| crystal | theory | remark | n-type Schottky barrier [eV] |
|---|---|---|---|
| Fm-3m Th(100) on P-62m CaAgAs(10-10) | ML-r²SCAN+rVV10 with HSE06 band edges | this method failed a lab check | -0.07 |
| ditantalum silicide (101) [I4/mcm]/germanium dioxide (10-10) [P3121] contact | ML-r²SCAN+rVV10 with HSE06 band edges | this method failed a lab check | 0.94 |
| yttrium disilicide (10-11) [P6/mmm]/zinc sulfide (110) [F-43m] contact | ML-r²SCAN+rVV10 with HSE06 band edges | this method failed a lab check | 1.42 |
| Fm-3m PrH2(111) on R-3m RbLaO2(0001) | ML-r²SCAN+rVV10 with HSE06 band edges | this method failed a lab check; 4f levels left out | 4.04 |
| TiRu(110) [Pm-3m]/Sr3Sn2O7(100) [Cmcm] contact | ML-r²SCAN+rVV10 with HSE06 band edges | this method failed a lab check | -0.18 |
| niobium disilicide (0001) [P6222]/potassium bromate (11-20) [R3m] contact | ML-r²SCAN+rVV10 with HSE06 band edges | this method failed a lab check | 1.75 |
| Fm-3m Al(110) on R3c BiGaS3(11-20) | ML-r²SCAN+rVV10 with HSE06 band edges | this method failed a lab check | 0.32 |
| LaZn5(10-10) [P6/mmm]/barium orthoplumbate (001) [I4/mmm] contact | ML-r²SCAN+rVV10 with HSE06 band edges | this method failed a lab check | -0.26 |
| ScPt(111) [Pm-3m]/BaMg2Sb2(10-11) [P-3m1] contact, coincidence cell 2 | ML-r²SCAN+rVV10 with HSE06 band edges | this method failed a lab check | 0.45 |
| P6/mmm AlB2(10-11) on Fm-3m MgO(100) | ML-r²SCAN+rVV10 with HSE06 band edges | this method failed a lab check | 2.90 |
| dimolybdenum nitride (100) [I41/amd]/SrTiN2(001) [P4/nmm] contact | ML-r²SCAN+rVV10 with HSE06 band edges | this method failed a lab check | 0.14 |
| CuMnAs(100) [P4/nmm]/zinc cyanamide (110) [I-42d] contact | ML-r²SCAN+rVV10 with HSE06 band edges | this method failed a lab check | 2.52 |